Machine-learning estimates, not calculations

* Pd(100) (Fm-3m)/FeCo(110) (Pm-3m): estimated r2SCAN+rVV10 work of separation W_sep 4.19 J m-2
* P-6m2 ZrTe(10-10) on F-43m GaN(110): estimated r2SCAN+rVV10 (remark: this method failed a lab check: work of separation) work of separation W_sep 0.41 J m-2
* Mo2B(001) (I4/mcm)/Al2O3(100) (C2/m): estimated r2SCAN+rVV10 (remark: this method failed a lab check: work of separation) work of separation W_sep 1.54 J m-2
* R-3c NdAlO3(11-20) on P-43m Cu3VS4(100): estimated r2SCAN+rVV10 work of separation W_sep 0.72 J m-2
* CuAlTe2(110) (I-42d)/Cu2CdGeTe4(110) (I-42m): estimated r2SCAN+rVV10 work of separation W_sep 0.8 J m-2
* F-43m YPtSb(100) on Fm-3m CaTe(100): estimated r2SCAN+rVV10 work of separation W_sep 1.39 J m-2
* BeF2(10-10) (P3121)/Li2S(110) (Fm-3m): estimated r2SCAN+rVV10 work of separation W_sep 0.85 J m-2
* I4/mcm Fe2B(101) on Cmcm CrB(111): estimated r2SCAN+rVV10 work of separation W_sep 6.05 J m-2
* P4/nmm LaCuOSe(102) on Immm LiC(101): estimated r2SCAN+rVV10 work of separation W_sep 0.86 J m-2
* Pm-3m VIr3(111) on R-3 ScCl3(0001): estimated r2SCAN+rVV10 (remark: this method failed a lab check: work of separation) work of separation W_sep 0.32 J m-2
* Y3Ge5(011) (Fdd2)/Ba3As2O8(01-15) (R-3m): estimated r2SCAN+rVV10 (remark: this method failed a lab check: work of separation) work of separation W_sep 1.05 J m-2
* BeS(100) (F-43m)/NiTiO3(10-11) (R-3): estimated r2SCAN+rVV10 work of separation W_sep 1.68 J m-2
* V(110)/MoB2(01−12) (rhombohedral MoB2 type): estimated r2SCAN+rVV10 (remark: this method has passed no lab check, and failed one on pairs that react) work of separation W_sep 5.36 J m-2
* Nb(100) (Im-3m)/SrMoO4(112) (I41/a): estimated r2SCAN+rVV10 (remark: this method failed a lab check: work of separation) work of separation W_sep 2.29 J m-2
* SrCl2(111) (Fm-3m)/SiO2(101) (I-42d): estimated r2SCAN+rVV10 work of separation W_sep 1.47 J m-2
* TaN(11-20) (P-6m2)/Ba3As2O8(0001) (R-3m): estimated r2SCAN+rVV10 (remark: this method failed a lab check: work of separation) work of separation W_sep 1.6 J m-2
* VH2(111) (Fm-3m)/BN(110) (F-43m): estimated r2SCAN+rVV10 (remark: this method failed a lab check: work of separation) work of separation W_sep 1.45 J m-2
* Cmmm Ta5B6(010) on Cmcm BaZnOS(010): estimated r2SCAN+rVV10 (remark: this method failed a lab check: work of separation) work of separation W_sep 0.92 J m-2
* Ca(001)/Al-ended LiAlO2(101) (γ-LiAlO2 type): estimated r2SCAN+rVV10 (remark: this method failed a lab check: a work of adhesion's change between two substrates) work of separation W_sep 1.92 J m-2
* MgPd(110) (Pm-3m)/SrSn(001) (Cmcm): estimated r2SCAN+rVV10 work of separation W_sep 1.38 J m-2
* Cu2CdGeTe4(110) (I-42m)/KYS2(10-14) (R-3m): estimated r2SCAN+rVV10 work of separation W_sep 0.53 J m-2
* RbCaF3(110) (Pm-3m)/CaF2(110) (Fm-3m): estimated r2SCAN+rVV10 work of separation W_sep 0.78 J m-2
* Ni(110) (Fm-3m)/La2SiO5(100) (P21/c): estimated r2SCAN+rVV10 (remark: this method failed a lab check: work of separation) work of separation W_sep 1.54 J m-2
* TaNi2(001) (I4/mmm)/Ti8C5(01-12) (R-3m): estimated r2SCAN+rVV10 work of separation W_sep 4.6 J m-2
* AgMg(110) on TaSi2(0001) (C40 structure): estimated r2SCAN+rVV10 (remark: this method has passed no lab check, and failed one on pairs that react) work of separation W_sep 2.42 J m-2
* Nb2Se(100) (C2/m)/LiTl(110) (Pm-3m): estimated r2SCAN+rVV10 work of separation W_sep 1.37 J m-2
* W5Si3(100) (I4/mcm)/Ta2C(10-10) (P-3m1): estimated r2SCAN+rVV10 work of separation W_sep 4.05 J m-2
* ZrGe2(021) (Cmcm)/PdCoO2(0001) (R-3m): estimated r2SCAN+rVV10 work of separation W_sep 4.17 J m-2
* MnGa(001) (P4/mmm)/DyCl3(001) (Cmcm): estimated r2SCAN+rVV10 (remark: this method failed a lab check: work of separation) work of separation W_sep 0.78 J m-2
* YbHg(100) (Pm-3m)/SrSn2As2(0001) (R-3m): estimated r2SCAN+rVV10 work of separation W_sep 1.33 J m-2
* Fm-3m Rh(110) on Pm-3m RuAl(110): estimated r2SCAN+rVV10 work of separation W_sep 4.42 J m-2
* TbZn(110) (Pm-3m)/Pb(111) (Fm-3m): estimated r2SCAN+rVV10 work of separation W_sep 1.54 J m-2